At the ML-r²SCAN level, PuTh2O6 [Immm, orthorhombic] shows a predicted energy band gap of 1.29 eV.
At the ML model of a dielectric-dependent hybrid with spin–orbit coupling level, BaHf0.5Ti0.5O3/BiYO3 on PrScO3(001) (remark: this method failed a lab check) shows a VBM of BaHf0.5Ti0.5O3 relative to BiYO3 of -1.23 eV.
At the ML-r2SCAN with HSE06 band edges level, a Zr3Au contact on InAlAs2 (110) (remark: this method failed a lab check) shows a barrier height Φ_Bn of 0.40 eV.
According to ML-r²SCAN, Ga2Sn3IrF15 [C2/c, monoclinic] has a m_e* of 1.48 m₀.
At the ML-r²SCAN level, a neutral H vacancy in (NO)F·4HF [Cc] (H-rich) shows a formation energy E_f of 3.17 eV.
According to ML-r²SCAN, the neutral cobalt vacancy in V3Fe2Co3NiRh6 [P4/mmm, tetragonal] (in the cobalt-rich limit) has a formation energy E_f of 1.78 eV.
At the ML-r²SCAN level, Co3ZnC2 [P63/mmc] shows a Drude plasma frequency of 2.82 eV.
According to ML-r²SCAN, amorphous SiO2/HfO2 with a mixed-oxide dipole layer (75% Lu, 25% Na) (remark: a learned potential made the glass; this method failed a lab check; the HfO2 is largely crystalline) has a threshold voltage shift ΔV_th of -0.691 V.
At the ML-HSE level, Zn on B's site in BPS4 [I222] (remark: further charges may be stable) shows a (+/0) CTL above the VBM of 0.35 eV.
At the ML model of a dielectric-dependent hybrid with spin–orbit coupling level, LaGaO3/KTa0.5Sb0.5O3 on NdScO3(001) (remark: this method failed a lab check) shows a VBM of LaGaO3 relative to KTa0.5Sb0.5O3 of 0.31 eV.
According to ML-r²SCAN, V5Al2C3 [R-3m, rhombohedral] (remark: without LO-TO splitting) has a top zone-centre optical mode of 717 1/cm.
According to ML-r2SCAN+rVV10, the (100) RbAs2I3 surface [C2/m, monoclinic] has an ionization potential (IP) of 5.43 eV.